Properties predicted by machine learning

compound, symmetry, functional, efficiency of an ideal solar cell 0.5 μm thick by direct absorption [%]
Li4RhOsO6, C2, ML-r²SCAN shifted to the HSE06 gap, 11.8